# Machine-learning estimates for known or invented materials (not calculations)

crystal; method; remark; dens. [g/cm³]
amorphous AlTaON (20.9 at.% Al, 14.5 at.% Ta, 58.1 at.% O and 6.5 at.% N); ML-r2SCAN+rVV10; a learned potential made the glass; 5.8